Q: What does ML-r2SCAN shifted to the HSE06 gap give for La3Ga10Bi9O30 (C2)?
A: The refractive index at 589 nm is 2.53.